# Values estimated by a neural network for real and hypothetical materials (not calculations)

ML-r2SCAN with HSE06's shift gives amorphous silicon magnesium oxynitride (Si0.77Mg0.23O1.4N0.247) (remark: a learned potential made the glass; this method failed a lab check) a predicted Tauc gap of 5.88 eV.
ML-r2SCAN predicts that CeTh3S8 (No. 139) (300 K) has an isotopically pure lattice thermal conductivity of 4.8 W/(m K).
ML-r2SCAN+rVV10 gives Tl2PbSc2O7 (No. 12) a predicted band gap of 1.26 eV.
ML-r2SCAN predicts that ZnAl2SnO6 (No. 146) has an electronic permittivity by r2SCAN of 3.66.
ML-DD-RSH-CAM gives a Zn_Li center in Li5Br4Cl (No. 156) (remark: further charges may be stable) a transition level above valence band (0/-1) of 6.67 eV.
ML-r2SCAN+rVV10 gives one indium and one lanthanum atom with their lattice sites swapped in LaIn3S6 (No. 140) (charge: 0) an energy to exchange two nearby atoms of 1.83 eV.
ML-r2SCAN gives a-Mg0.38Al0.34Ta0.19Si0.09O1.54 (remark: a learned potential made the glass) a predicted gap with tail states of 4.06 eV.
ML-r2SCAN+rVV10 with HSE06 band edges predicts that the ZrNCl monolayer/In(001) interface (remark: this method failed a lab check) has an electron barrier of 0.18 eV.
ML-r2SCAN+rVV10 predicts that NaOs2O4(OH) in bilayer form (remark: this method failed a lab check) has a work of separation of 0.641 J/m².
ML-r2SCAN+U predicts that Ca3CuNi4(TeO4)8(01-1) surface (No. 2) has a surface energy of 0.93 J/m2.
ML-r2SCAN+rVV10 with HSE06 band edges gives a MnIr(110) [P4/mmm] contact to 4H SiC(11-20) (remark: this method failed a lab check) an electron barrier of 1.79 eV.
ML-r2SCAN predicts that the largely disordered Ag3Zn/amorphous HfO2 interface (remark: a learned potential made the glass; this method failed a lab check) has an effective work function of 4.05 eV.
ML-r2SCAN+U gives Ba2Zn2Fe2Cr7Sn2O22 (P-3m1) (at 300 K) an isotopically pure lattice thermal conductivity of 6.4 W/(m K).
ML-r2SCAN gives the (001) surface of Ca3Zn11 (Immm) a surface energy of 0.95 J/m2.
ML-r2SCAN gives the Pb3Ru/amorphous HfO2 interface, with 4.5 interfacial O atoms per nm² (remark: a learned potential made the glass) a unrelaxed work of separation of 1.85 J/m².
ML-r2SCAN with HSE06 band edges gives ZnO(10-10) contacted by TiH2 (remark: this method failed a lab check) an electron barrier of -0.16 eV.
ML-r2SCAN predicts that the crystalline Hf3WC4/amorphous SiO2 interface (remark: a learned potential made the glass; this method failed a lab check) has an effective work function of 3.84 eV.
ML-r2SCAN+rVV10 with HSE06 band edges gives an Al(111) [Fm-3m] contact to HfZrO4(001) [P21] [ferroelectric hafnia (100)] (remark: this method failed a lab check) an electron barrier of 1.16 eV.
ML-r2SCAN+rVV10 with HSE06 band edges predicts that a HoAs(100) [Fm-3m] contact to CdCl2(0001) [R-3m], fit 2 (remark: this method failed a lab check; 4f levels left out) has an electron barrier of 0.19 eV.
ML-HSE06 predicts that Rb4Ca2Ge3P6O24 (No. 2) has an electronic permittivity of 2.49.
ML-r2SCAN+rVV10 with HSE06 band edges predicts that a NbAs(101) [I41md] contact to CuAlSe2(110) [I-42d] (remark: this method failed a lab check) has an electron barrier of 0.98 eV.
ML-r2SCAN with hybrid band edges predicts that Ge with an amorphous Y0.6Al0.4O1.5 overlayer (remark: a learned potential made the glass; this method failed a lab check) has an electron barrier of 2.76 eV.
an ML model of an optimally tuned hybrid with spin-orbit coupling predicts that Ba7La16CuO32 (No. 187) has a predicted band gap of 3.70 eV.
ML-r2SCAN+rVV10 with HSE06 band edges gives the PtTe2 monolayer/In(101) interface (remark: this method failed a lab check) an electron barrier of 0.60 eV.
ML-r2SCAN gives AlN(000-1) contacted by CaSi2 an interface energy of 1.39 J/m².
ML-r2SCAN gives Y2PdIn7 (No. 115) an energy of formation of -0.41 eV/atom.
ML-r2SCAN+rVV10 predicts that a-Zr0.41Ti0.38Te0.21Ox (remark: a learned potential made the glass) has a Young's modulus of 99 GPa.
ML-r2SCAN predicts that AgRhWO5(110) surface (No. 66) has an ionization energy of 5.71 eV.
ML-HSE06 gives ZnIn2SeS3 (No. 10) an electronic permittivity of 5.86.
ML-r2SCAN gives a stack with a mixed oxide of beryllium (50%) and uranium (50%) between amorphous SiO2 and amorphous HfO2 (remark: a learned potential made the glass; this method failed a lab check; the HfO2 is largely crystalline) a threshold shift of -0.057 V.
ML-PBEsol gives La2YCBi (No. 127) a bulk modulus of 70 GPa.
ML-r2SCAN predicts that SrOs2Sb2 (I4/mmm) has a phonon-limited resistivity at 300 K of 44.4 μΩ cm.